titanium diantimonide on top of zinc telluride (001) | ML-r2SCAN meta-GGA | interfacial energy σ 0.8 J/m2
Mo3Os on top of InAlP2(001) | ML-r2SCAN meta-GGA | interfacial energy σ 0.9 J/m2